# Properties predicted by machine learning for known or invented materials (not calculations)

[ML-r2SCAN meta-GGA] H in Ti at 500 K: segregation free energy at grain boundaries (ΔF_seg) = 0.01 eV